Approximate values: calculated results with some random noise added.

What does approximate r²SCAN+rVV10 with HSE06 band edges give for the conduction band lineup (MoTe2 measured from CaMg2Bi2) of P63/mmc MoTe2(0001) on P-3m1 CaMg2Bi2(0001)? -1.07 eV.
Question: For Be on Ga's site next to Si on Ga's site in CuAu-I ordered InGaAs2 (P-4m2, an ordered alloy) (remark: Be_Ga–Si_Ga(0) can rearrange into a lower defect), what is the pairing energy (Fermi energy at the conduction band edge, positive means attraction) in approximate HSE06? Answer: 0.19 eV.
Using approximate HSE06 with spin–orbit coupling, we find that the electron SBH shift for As for Si in plane 2 (site 2, with 1 Zr and 4 Si as neighbours) at a contact of amorphous Zr0.50Si0.50 on Si, sample 2 is about -0.1 eV.
Density functional theory with approximate HSE06 with spin–orbit coupling puts the valence band lineup (InAs measured from AlAs0.375Sb0.625) for the InAs/AlSb0.625As0.375 interface grown on GaSb(001) at about -0.04 eV.
